Surrogate-model predictions for real and hypothetical materials

Br3 H1 In1 Na1 (#150) by ML-r2SCAN shifted to the HSE06 gap + SOC => nc(589 nm) 2.01
As4 Be1 Mg1 Sn2 (#121) by ML-r2SCAN shifted to the HSE06 gap => nc(589 nm) 3.91
Gd1 O3 Y1 (#62) by ML-r2SCAN+U shifted to the HSE06 gap => nc(589 nm) 2.00
Eu1 Li1 S3 Sc1 (#63) by ML-r2SCAN shifted to the HSE06 gap => nc(589 nm) 2.46
Cs2 Ge1 Hg2 I2 (#139) by ML-r2SCAN shifted to the HSE06 gap + SOC => nc(589 nm) 2.77
B8 Cd3 O21 Tm4 (#4) by ML-r2SCAN shifted to the HSE06 gap => nc(589 nm) 1.82
Mg3AlSb3 (Pnma) by ML-r2SCAN shifted to the HSE06 gap => nc(589 nm) 5.33
As24 Fe5 P6 Sn1 (#146) by ML-r2SCAN+U shifted to the HSE06 gap => nc(589 nm) 5.06
As4 O11 Ta1 V1 (#15) by ML-r2SCAN shifted to the HSE06 gap => nc(589 nm) 2.00
YNp3Sc2O12 (C2/m) by ML-r2SCAN shifted to the HSE06 gap => nc(589 nm) 2.35
Br6 Li2 Na1 Rh1 (#146) by ML-r2SCAN+rVV10 shifted to the HSE06 gap => nc(589 nm) 2.11
Be2 Br8 Cs1 Sb1 (#148) by ML-r2SCAN+rVV10 shifted to the HSE06 gap => nc(589 nm) 2.17
Ca2 Ge2 O8 Ti1 (#100) by ML-r2SCAN shifted to the HSE06 gap => nc(589 nm) 1.82
Ge1 S4 Si1 (#82) by ML-r2SCAN shifted to the HSE06 gap => nc(589 nm) 2.38
Cl8 Ga2 Mg1 (#15) by ML-r2SCAN shifted to the HSE06 gap + SOC => nc(589 nm) 1.75
Ca5MnIrPdO12 (P-31c) by ML-r2SCAN shifted to the HSE06 gap => nc(589 nm) 2.76
Co1 Cr1 O6 Y2 (#148) by ML-r2SCAN+U shifted to the HSE06 gap => nc(589 nm) 2.31
Ge1 O4 Ti1 (#123) by ML-r2SCAN shifted to the HSE06 gap => nc(589 nm) 2.39
NaLaTiO4 (P4/nmm) by ML-r2SCAN shifted to the HSE06 gap => nc(589 nm) 2.07
Ga1 Mo1 O4 (#12) by ML-r2SCAN+U shifted to the HSE06 gap => nc(589 nm) 2.60
Br2 S1 Sr2 (#166) by ML-r2SCAN+rVV10 shifted to the HSE06 gap => nc(589 nm) 1.90
Cd1 Se4 Y2 (#62) by ML-r2SCAN+rVV10 shifted to the HSE06 gap => nc(589 nm) 2.68
Bi1 O6 Sb1 Si1 (#163) by ML-r2SCAN shifted to the HSE06 gap => nc(589 nm) 2.09
Bi16 Ca16 O5 S35 (#47) by ML-r2SCAN shifted to the HSE06 gap + SOC => nc(589 nm) 3.53
O7 Pb3 Ti2 (#158) by ML-r2SCAN shifted to the HSE06 gap => nc(589 nm) 2.49
Fe1 O4 Sc1 V2 (#164) by ML-r2SCAN+U shifted to the HSE06 gap => nc(589 nm) 2.89
Fr1 I3 Li2 (#115) by ML-r2SCAN shifted to the HSE06 gap + SOC => nc(589 nm) 1.86
layered antiperovskite Na₄OI₂ by ML-r2SCAN shifted to the HSE06 gap => nc(589 nm) 1.84
H10 K4 O1 Os2 (#139) by ML-r2SCAN shifted to the HSE06 gap + SOC => nc(589 nm) 2.04
Mn1 O6 Sb2 Si1 (#2) by ML-r2SCAN+U shifted to the HSE06 gap => nc(589 nm) 2.03
Mg1 Ni2 Se3 (#71) by ML-r2SCAN shifted to the HSE06 gap => nc(589 nm) 4.25
Bi2 Pd4 S2 Ti3 (#121) by ML-r2SCAN shifted to the HSE06 gap => nc(589 nm) 4.77